Neural-network predictions for possibly hypothetical materials (not calculations).

formula & symmetry & method & absorption of a small sphere in water (400 to 700 nm) [μm²/μm³] \\
\hline
La$_2$Pt$_9$B$_6$ & P6/mmm & ML-r²SCAN & 17.1 \\
Ti$_3$SmIr$_2$Zn$_2$In & Amm2 & ML-r²SCAN & 13.3 \\
Sr$_2$Pt$_4$InGe$_3$ & P6/mmm & ML-r²SCAN & 28.2 \\
Au$_5$NiMg$_6$ & Immm & ML-r²SCAN & 10.8 \\
CaMg5Au6 & P2/m & ML-r²SCAN & 12.8 \\
BaYGa2 & P4/mmm & ML-r²SCAN & 17.9 \\
YGeS$_2$ & R3m & ML-r²SCAN & 11.1 \\
SrPd$_5$Se & P4/mmm & ML-r²SCAN & 18.2 \\
Pd3In2Sn2 & C2/m & ML-r²SCAN & 16.8 \\
La$_3$Zr$_3$MgS$_8$ & R$\bar{3}$m & ML-r²SCAN & 26.5 \\
BaMnN$_3$ & Cmcm & ML-r²SCAN & 21.1 \\
Nb2RhIn3 & P63/mmc & ML-r²SCAN & 13.6 \\